compound  theory  remark  valence offset (film less substrate) [eV]
monoclinic ZrSe3 (101) on tetragonal SrO2 (001)  ML-r²SCAN+rVV10 with HSE06 band edges  -  1.04
R-3m RbTmS2(0001) on P21/c La2SiO5(010)  ML-r²SCAN+rVV10 with HSE06 band edges  4f levels left out  3.66